ML-QSGW gives Sc2Te2Se [P63/mmc] a predicted bandgap energy of 1.3 eV.
ML-r2SCAN+rVV10 predicts that ThNa2N2 [P-3m1] has an effective mass of holes of 1.6 m_0.
ML-r2SCAN with HSE06 band edges predicts that CoGa on β-Ga2O3(100) (remark: this method failed a lab check) has a barrier height ΦBn of 0.4 eV.
ML-r2SCAN+rVV10 gives K2LiInSn2 [Ibam] a predicted bandgap energy of 0.0 eV.